Ca₈ZrTiIn in C2/m, No. 12 | ML-DFT-r2SCAN | elastic stiffness constant C13: 16 GPa
Mn2CoSi3 in P212121 | ML-DFT-r2SCAN | elastic stiffness constant C13: 99 GPa
Sc₂TaF₈ in P1̄, No. 2 | ML-r²SCAN+rVV10 | elastic stiffness constant C13: 57 GPa
YGa8 in I4/mmm | ML-DFT-r2SCAN | elastic stiffness constant C13: 52 GPa